# Output of a DFT surrogate for real and hypothetical materials

- Ga<sub>0.1875</sub>Al<sub>0.8125</sub>As/In<sub>0.6875</sub>Al<sub>0.125</sub>Ga<sub>0.1875</sub>As heterojunction grown on GaAs(110): ML-HSE06 + spin-orbit coupling (remark: this method failed a lab check) conduction band lineup (In<sub>0.6875</sub>Al<sub>0.125</sub>Ga<sub>0.1875</sub>As measured from Ga<sub>0.1875</sub>Al<sub>0.8125</sub>As) -0.52 eV
- In<sub>0.3125</sub>Ga<sub>0.6875</sub>As<sub>0.6875</sub>P<sub>0.3125</sub>/GaAs<sub>0.4375</sub>P<sub>0.5625</sub> heterojunction grown on GaAs(001): ML-HSE06 + spin-orbit coupling (remark: this method failed a lab check) conduction band lineup (GaAs<sub>0.4375</sub>P<sub>0.5625</sub> measured from In<sub>0.3125</sub>Ga<sub>0.6875</sub>As<sub>0.6875</sub>P<sub>0.3125</sub>) 0.37 eV
- In<sub>0.5</sub>Al<sub>0.0625</sub>Ga<sub>0.4375</sub>As<sub>0.8125</sub>Sb<sub>0.1875</sub>/In<sub>0.25</sub>Al<sub>0.1875</sub>Ga<sub>0.5625</sub>As<sub>0.875</sub>Sb<sub>0.125</sub> heterojunction grown on InP(110): ML-HSE06 + spin-orbit coupling (remark: this method failed a lab check) conduction band lineup (In<sub>0.25</sub>Al<sub>0.1875</sub>Ga<sub>0.5625</sub>As<sub>0.875</sub>Sb<sub>0.125</sub> measured from In<sub>0.5</sub>Al<sub>0.0625</sub>Ga<sub>0.4375</sub>As<sub>0.8125</sub>Sb<sub>0.1875</sub>) 0.08 eV
- Al<sub>0.8125</sub>Ga<sub>0.1875</sub>As/Al<sub>0.625</sub>Ga<sub>0.375</sub>As<sub>0.4375</sub>Sb<sub>0.5625</sub> heterojunction grown on GaAs<sub>0.8125</sub>Sb<sub>0.1875</sub>(001): ML-HSE06 + spin-orbit coupling (remark: this method failed a lab check) conduction band lineup (Al<sub>0.625</sub>Ga<sub>0.375</sub>As<sub>0.4375</sub>Sb<sub>0.5625</sub> measured from Al<sub>0.8125</sub>Ga<sub>0.1875</sub>As) 0.14 eV
- AlAs<sub>0.25</sub>Sb<sub>0.75</sub>/Al<sub>0.125</sub>Ga<sub>0.875</sub>Sb heterojunction grown on GaSb(110): ML-HSE06 + spin-orbit coupling (remark: this method failed a lab check) conduction band lineup (Al<sub>0.125</sub>Ga<sub>0.875</sub>Sb measured from AlAs<sub>0.25</sub>Sb<sub>0.75</sub>) -0.26 eV
- Al<sub>0.875</sub>Ga<sub>0.125</sub>As/Cd<sub>0.3125</sub>Mg<sub>0.6875</sub>S<sub>0.9375</sub>Se<sub>0.0625</sub> heterojunction grown on Ge(110): ML-HSE06 + spin-orbit coupling (remark: this method failed a lab check) conduction band lineup (Cd<sub>0.3125</sub>Mg<sub>0.6875</sub>S<sub>0.9375</sub>Se<sub>0.0625</sub> measured from Al<sub>0.875</sub>Ga<sub>0.125</sub>As) -0.29 eV
- In<sub>0.5</sub>Al<sub>0.3125</sub>Ga<sub>0.1875</sub>As/Hg<sub>0.0625</sub>Zn<sub>0.9375</sub>Te heterojunction grown on GaSb(001): ML-HSE06 + spin-orbit coupling (remark: this method failed a lab check) conduction band lineup (Hg<sub>0.0625</sub>Zn<sub>0.9375</sub>Te measured from In<sub>0.5</sub>Al<sub>0.3125</sub>Ga<sub>0.1875</sub>As) 1.03 eV
- In<sub>0.0625</sub>Al<sub>0.125</sub>Ga<sub>0.8125</sub>As<sub>0.75</sub>P<sub>0.25</sub>/AlAs<sub>0.9375</sub>P<sub>0.0625</sub> heterojunction grown on AlAs(001): ML-HSE06 + spin-orbit coupling (remark: this method failed a lab check) conduction band lineup (AlAs<sub>0.9375</sub>P<sub>0.0625</sub> measured from In<sub>0.0625</sub>Al<sub>0.125</sub>Ga<sub>0.8125</sub>As<sub>0.75</sub>P<sub>0.25</sub>) -0.04 eV